Estimates, from a fitted model

For each compound: ML-estimated band gap energy [eV]; ML-estimated formation enthalpy [eV atom⁻¹]; ML-estimated bulk modulus [GPa]; ML-estimated total thermal conductivity [W m⁻¹ K⁻¹]; ML-estimated Debye temperature θ_D [kelvin]
Br16Hg3Tl10 is 2.74 -0.79 17.4 0.26 100
Cs3Co0.05Fe0.95N2 is 0.89 -0.28 20.3 1.2 140
Pb0.48Sn0.52Te is 0.07 -0.34 40.2 1.9 180
AgAs2 is 0.76 0.01 65 4.0 210
Ca2GeOS3 is 3.41 -1.93 53 1.9 330
Er0.4P0.6 is 0.91 -1.30 97 4.5 340
SnH5CI1.6Br1.4N2 is 1.87 -0.33 10.3 1.1 150
P2C11Br4F4 is 2.96 -0.24 8.7 2.1 160